Surrogate-model predictions

With estimated r2SCAN+rVV10, we obtain for the Cr3C2(101) [Pnma]/Li(110) [Im-3m] interface a work of separation of 2.14 J m⁻².